Properties predicted by machine learning for real and hypothetical materials (not calculations):

formula & symmetry & functional & lightness (L*) \\
\hline
Hf2AuCr6 & Pm-3m & ML-r2SCAN meta-GGA & 77.8 \\
La5Hf3Co5Ru5 & Cmmm & ML-r2SCAN meta-GGA & 79.3 \\
Hf$_6$Sn$_2$P & P$\bar{6}$2m, No. 189 & ML-r2SCAN meta-GGA & 79.6 \\
BaMg2AgAu4 & R-3m & ML-r2SCAN meta-GGA & 86.0 \\